# Neural-network predictions for known or invented materials

amorphous Al83As17 oxide by ML-r2SCAN+rVV10 (remark: a learned potential made the glass) => E_form -2.9 eV/atom
a-Hf43Se43As12S2 by ML-r2SCAN+rVV10 (remark: a learned potential made the glass) => E_form -1.2 eV/atom
a-Sb59Te26Si10In5 by ML-r2SCAN+rVV10 (remark: a learned potential made the glass) => E_form 0.1 eV/atom
amorphous Si62Ba24W14 oxide by ML-r2SCAN+rVV10 (remark: a learned potential made the glass) => E_form -3.0 eV/atom
amorphous Zn54Mg28Ga13In5 oxide by ML-r2SCAN+rVV10 (remark: a learned potential made the glass) => E_form -2.0 eV/atom
a-Al2O3-P2O5-TiO2-SnO2 (molar ratio 42.7:28.2:17.1:12) by ML-r2SCAN+rVV10 (remark: a learned potential made the glass) => E_form -2.9 eV/atom
a-Ti0.65Pb0.22Lu0.13O0.69N0.69 by ML-r2SCAN+rVV10 (remark: a learned potential made the glass) => E_form -2.2 eV/atom
a-PbO-Nb2O5 (molar ratio 71.8:28.2) by ML-r2SCAN+rVV10 (remark: a learned potential made the glass) => E_form -2.2 eV/atom
amorphous Gd98Si2 oxide by ML-r2SCAN+rVV10 (remark: a learned potential made the glass) => E_form -3.6 eV/atom
a-ZrO2-HfO2-BaO (molar ratio 46:42:12) by ML-r2SCAN+rVV10 (remark: a learned potential made the glass) => E_form -3.7 eV/atom
amorphous Hf46Ti37Y17 oxynitride with 38% N by ML-r2SCAN+rVV10 (remark: a learned potential made the glass) => E_form -2.9 eV/atom
amorphous Fe59B22Ta12Ga7 by ML-r²SCAN (remark: a learned potential made the glass) => E_form 0.0 eV/atom
amorphous Ge49In7Se14Te30 by ML-r2SCAN+rVV10 (remark: a learned potential made the glass) => E_form 0.0 eV/atom
amorphous S86Ge14 oxide by ML-r2SCAN+rVV10 (remark: a learned potential made the glass) => E_form -1.7 eV/atom
a-HfO2-WO3-BaO (molar ratio 65:27:8) by ML-r2SCAN+rVV10 (remark: a learned potential made the glass) => E_form -3.2 eV/atom
amorphous In61Zn24Ge15 oxide by ML-r2SCAN+rVV10 (remark: a learned potential made the glass) => E_form -1.7 eV/atom
a-TiO2-SiO2-HfO2 (28 mol% SiO2 and 12 mol% HfO2, balance TiO2) by ML-r2SCAN+rVV10 (remark: a learned potential made the glass) => E_form -3.2 eV/atom
a-HfO2-Al2O3-Ta2O5 (molar ratio 51.9:24.4:23.7) by ML-r2SCAN+rVV10 (remark: a learned potential made the glass) => E_form -3.3 eV/atom
amorphous Ti46Zr28B26 alloy by ML-r²SCAN (remark: a learned potential made the glass) => E_form -0.2 eV/atom
a-B0.44Si0.32Al0.24O0.68N0.65 by ML-r2SCAN+rVV10 (remark: a learned potential made the glass) => E_form -1.9 eV/atom
a-Si0.69Ca0.24Y0.07O0.99N0.49 by ML-r2SCAN+rVV10 (remark: a learned potential made the glass) => E_form -2.5 eV/atom
a-Se62As34Ge4 by ML-r2SCAN+rVV10 (remark: a learned potential made the glass) => E_form 0.0 eV/atom
amorphous Hf58B34Nb8 by ML-r²SCAN (remark: a learned potential made the glass) => E_form -0.3 eV/atom
amorphous Co83Ni10Hf7 alloy by ML-r²SCAN (remark: a learned potential made the glass) => E_form 0.0 eV/atom
amorphous Hf77Ta14Nb9 oxide by ML-r2SCAN+rVV10 (remark: a learned potential made the glass) => E_form -3.5 eV/atom
amorphous Sn52Si25Zn23 oxide by ML-r2SCAN+rVV10 (remark: a learned potential made the glass) => E_form -2.0 eV/atom
a-HfO2-SiO2-Al2O3 (molar ratio 68.5:21:10.5) by ML-r2SCAN+rVV10 (remark: a learned potential made the glass) => E_form -3.5 eV/atom
a-Nb2O5-La2O3-Bi2O3 (molar ratio 60:28:12) by ML-r2SCAN+rVV10 (remark: a learned potential made the glass) => E_form -3.0 eV/atom
amorphous Y55La45 oxide by ML-r2SCAN+rVV10 (remark: a learned potential made the glass) => E_form -3.7 eV/atom
amorphous Si56Ca29La15 oxide by ML-r2SCAN+rVV10 (remark: a learned potential made the glass) => E_form -3.3 eV/atom
a-S62Al19Se12Sb7 by ML-r2SCAN+rVV10 (remark: a learned potential made the glass) => E_form -0.5 eV/atom
amorphous Ni61Ge26La13 oxide by ML-r2SCAN+rVV10 (remark: a learned potential made the glass) => E_form -2.0 eV/atom